Wherever a method is named below, the value is a machine-learned estimate of what it would give, not a calculation or measurement. Some random noise has been added.

The ML-r2SCAN+rVV10 data give the work of separation (relaxed separated slabs minus the joined interface, per unit area, with the impurity on its preferred side) for a film of Be(0001) on MoB2(10-14) (rhombohedral MoB2 structure) with Cl at 1/2 monolayer coverage at the interface (remark: this method has passed no lab check, and failed one on pairs that react) as 1.3 J/m2.
Checked the ML-HSE06 pairwise binding energy for a defect pair in quartz-type GeO2 with substitutional S on the O site next to one Br atom in place of a host O atom (remark: all defects neutral) and got about -0.6 eV.
The table lists the ML-r2SCAN best-site segregation energy (interface minus semiconductor interior) for the BaGe/Si(111) heterointerface hosting substitutional N on the Si site (remark: an idealized interface) as -2.5 eV.
Note on the In(101)/B-type pentoxide-type Ta2O5(111) interface after the addition of Mn impurities at 4.0e14 cm⁻² (remark: this method failed a lab check: a work of adhesion's change between two substrates): work of separation with ML-r2SCAN+rVV10 is about 0.47 J/m².
Estimated solute segregation energy (energy with the dopant at its preferred interface site less that with it in the semiconductor) for one N atom in an interstitial position at an interface site in the HfSi2/Ge(001) stack (remark: an idealized interface) (ML-r2SCAN): about -2.99 eV.
Applied to Si occupying one Mo site immediately neighbouring the Al adatom in monolayer MoTe2 (remark: all defects neutral), ML-HSE06 gives the defect-pair binding energy as 2.46 eV.
For reference, the ML-r2SCAN relaxed interfacial work of separation for Cr(110) bonded to NiGe(210) (MnP structure) with 4.0e14 atoms/cm² of S in between (remark: not checked against measurements) is 1.7 J/m2.
The ML-HSE06 result for the defect-pair binding energy (all species neutral, positive for attraction) of the product of the Ti interstitial falling into a vacancy left by a missing O atom in InGaZnO4 (P2/m) is 0.9 eV.
Method: ML-r2SCAN; property: relaxed work of separation; structure: an overlayer of Rh(111) on Ti-ended 312 MAX-type Ti3SiC2(0001) with 1.8 atoms/nm² of H at the buried interface (remark: not checked against measurements); value: 5.3 J/m².
The table lists the ML-r2SCAN dopant segregation energy (positive if the dopant prefers the semiconductor interior to every interface site) for the Te_Si substitutional defect at the interface of MgIn on Si(001) (remark: an idealized interface) as -2.0 eV.
The ML-HSE06 value of the neutral-state binding energy for a single Be atom replacing Si immediately neighbouring the Ru-on-Si substitution in silicon is 0.8 eV.
